{"formula": "Ir1 O6 Pb2 Ti1", "sg": "I4mm", "xc": "ML-r²SCAN", "electron DOS effective mass [m₀]": 6}
{"formula": "HgZrS2", "sg": "P3m1", "xc": "ML-r²SCAN+rVV10", "electron DOS effective mass [m₀]": 1.5}
{"formula": "Al1 Ca1 F5", "sg": "Immm", "xc": "ML-r²SCAN+U", "electron DOS effective mass [m₀]": 0.6}
{"formula": "CrGaBr6", "sg": "C2", "xc": "ML-r²SCAN+U+rVV10", "electron DOS effective mass [m₀]": 7}
{"formula": "W14H18N2S6", "sg": "P-1", "xc": "ML-r²SCAN+rVV10", "electron DOS effective mass [m₀]": 3}
{"formula": "F4 Na1 O7 Sr7 Tl2", "sg": "P-1", "xc": "ML-r²SCAN", "electron DOS effective mass [m₀]": 4}
{"formula": "C15H20Cl2NIr", "sg": "P21/m", "xc": "ML-r²SCAN+rVV10", "electron DOS effective mass [m₀]": 8}
{"formula": "Al1 Bi1 Se3", "sg": "Ama2", "xc": "ML-r²SCAN+rVV10", "electron DOS effective mass [m₀]": 0.6}
{"formula": "Cs1 Fe1 O7 V2", "sg": "R3", "xc": "ML-r²SCAN+U", "electron DOS effective mass [m₀]": 6}
{"formula": "Mn3 O8 Zn2", "sg": "C2/m", "xc": "ML-r²SCAN+U", "electron DOS effective mass [m₀]": 2.5}
{"formula": "C14H10O5", "sg": "I213", "xc": "ML-r²SCAN+rVV10", "electron DOS effective mass [m₀]": 11}
{"formula": "Al1 B1 S2", "sg": "R-3m", "xc": "ML-r²SCAN", "electron DOS effective mass [m₀]": 1.2}
{"formula": "Ba1 H6 K4", "sg": "Cmcm", "xc": "ML-r²SCAN", "electron DOS effective mass [m₀]": 1.7}
{"formula": "N6 O24 Sb2 Ti3", "sg": "R3", "xc": "ML-r²SCAN", "electron DOS effective mass [m₀]": 15}
{"formula": "Pb1 Rb2 Se4 U1", "sg": "P2/m", "xc": "ML-r²SCAN+rVV10", "electron DOS effective mass [m₀]": 6}
{"formula": "Al1 Cl3 H6 N2", "sg": "C2/m", "xc": "ML-r²SCAN+rVV10", "electron DOS effective mass [m₀]": 0.5}
{"formula": "Au1 La1 O2 S1 Sr1", "sg": "P21/c", "xc": "ML-r²SCAN+rVV10", "electron DOS effective mass [m₀]": 1.4}
{"formula": "Br8 Ga3 I4 K1 Li2", "sg": "Imma", "xc": "ML-r²SCAN+rVV10", "electron DOS effective mass [m₀]": 0.6}
{"formula": "Cr3 Mg3 S14 Tl4 U3", "sg": "P1", "xc": "ML-r²SCAN", "electron DOS effective mass [m₀]": 4}
{"formula": "Cs2 Mg1 Se4 Zn2", "sg": "P63mc", "xc": "ML-r²SCAN+rVV10", "electron DOS effective mass [m₀]": 0.23}
{"formula": "F8 Li1 Mo1 Tl3", "sg": "R-3", "xc": "ML-r²SCAN+U", "electron DOS effective mass [m₀]": 1.7}
{"formula": "Ca1 Cd1 Pb2 Se4", "sg": "P2/m", "xc": "ML-r²SCAN+rVV10", "electron DOS effective mass [m₀]": 0.22}
{"formula": "NiMn2V3(WO4)6", "sg": "R3", "xc": "ML-r²SCAN+U", "electron DOS effective mass [m₀]": 9}
{"formula": "Na4 P2 S6", "sg": "C2/m", "xc": "ML-r²SCAN", "electron DOS effective mass [m₀]": 1.0}